Surrogate-model predictions

Cu(001)/ZnTiO3(0001) interface by ML-estimated r2SCAN+rVV10 (remark: this method failed a lab check: a work of adhesion's change between two substrates) → interface separation energy 1.26 J/m2
RuAl(110)/MgWO4(010) interface by ML-estimated r2SCAN+rVV10 (remark: this method failed a lab check: a work of adhesion's change between two substrates) → interface separation energy 0.94 J/m2
P4_2/nmc HfO2(001)/Pnma Sr3GeO(010) by ML-estimated r2SCAN+rVV10 → work of separation per unit area 1.48 J/m2
Fm-3m Al(111)/Fd-3m YNi2(110) by ML-estimated r2SCAN+rVV10 → work of separation per unit area 3.65 J/m2